Neural-network predictions:

BaHg(GeO3)2(0001) surface (space group P321)
functional: ML-DFT-r2SCAN
ESS − EV (filled surface states): 0.192 eV

β-zirconium oxyphosphate(001) surface
functional: ML-DFT-r2SCAN
ESS − EV (filled surface states): 1.08 eV

C6H12N2O6P2Zn2(10-4) surface (space group P2_1/c)
functional: ML-r2SCAN+rVV10
ESS − EV (filled surface states): 0.69 eV

LiZn(GeO3)(OH) (space group P-1), (121) surface
functional: ML-DFT-r2SCAN
ESS − EV (filled surface states): 0.474 eV

Be12SeN6O5(10-17) surface (space group R3m)
functional: ML-DFT-r2SCAN
ESS − EV (filled surface states): 0.375 eV

yttrium fluoroselenide(10-11) surface (space group P6_3/mmc)
functional: ML-DFT-r2SCAN
ESS − EV (filled surface states): 0.280 eV

Ca3Mg3SnGe2O12(100) surface (space group P-1)
functional: ML-DFT-r2SCAN
ESS − EV (filled surface states): 0.70 eV

Cd2PdIrO6 (space group C2/m), (31-1) surface
functional: ML-DFT-r2SCAN
ESS − EV (filled surface states): 0.163 eV

CsLiBeH4 (space group P21/m), (10-3) surface
functional: ML-DFT-r2SCAN
ESS − EV (filled surface states): 0.230 eV

Hg3V2O8 (space group R-3m), (01-12) surface
functional: ML-DFT-r2SCAN
ESS − EV (filled surface states): 0.202 eV

ordered Ga0.25In0.75P(210) surface (space group P-43m)
functional: ML-DFT-r2SCAN
ESS − EV (filled surface states): 0.339 eV

CaGe2B2O8 (space group Pnma), (010) surface
functional: ML-DFT-r2SCAN
ESS − EV (filled surface states): 0.451 eV

Fe2Tb2O5(10-1) surface (space group P-1)
functional: ML-r2SCAN+U
ESS − EV (filled surface states): 0.180 eV

Y2MnTe4 (space group Fd-3m), (211) surface
functional: ML-r2SCAN+rVV10
ESS − EV (filled surface states): 0.493 eV

manganese diiodide(111) surface (space group P4_2/mnm)
functional: ML-r2SCAN+U
ESS − EV (filled surface states): 0.223 eV

ZnW2O7 (space group P21), (101) surface
functional: ML-DFT-r2SCAN
ESS − EV (filled surface states): 0.280 eV